Surrogate-model predictions for materials that may not exist (not simulated directly).

| Formula | Symmetry | System | Functional | Remark | Result |
|---|---|---|---|---|---|
| In0.375Ga0.625As/InAs on GaAs(110) | - | - | ML-HSE06 with spin–orbit coupling | this method failed a lab check | band offset CBM(InAs) − CBM(In$_{0.375}$Ga$_{0.625}$As) -0.29 eV |
| CdCl$_{2}$ bilayer | - | - | ML-r2SCAN+rVV10 | this method failed a lab check | W$_{sep}$ 0.181 J/m² |
| cesium sodium cerium sulfide (Cs$_{3}$NaCe$_{3}$S$_{8}$) | R-3m | - | ML-r2SCAN+rVV10 | - | predicted band-gap energy 1.19 eV |
| YbAlCO | P6$_{3}$mc | - | ML-r2SCAN, without spin-orbit coupling, averaged at 300 K, over all directions | - | average effective mass of holes 1.73 mₑ |
| Zr$_{2}$AgIn$_{3}$ intermetallic | Imm2 | - | ML-DFT-r2SCAN | - | bulk modulus B$_{0}$ 97 GPa |
| barium lanthanum telluride (BaLa$_{2}$Te$_{4}$) | P2/m | - | ML-r2SCAN+rVV10 | - | m$_{e}$* 0.46 mₑ |
| Y$_{3}$Au$_{2}$/ZnS(001) stack | - | - | ML-r2SCAN with HSE06 band edges | this method failed a lab check | Schottky barrier Φ$_{n}$ 0.80 eV |
| Ta2RhIrSn2 | Pm | (10-3) surface | ML-vdW-DF3-opt2 | - | E$_{vac}$ − E$_{VBM}$ 4.39 eV |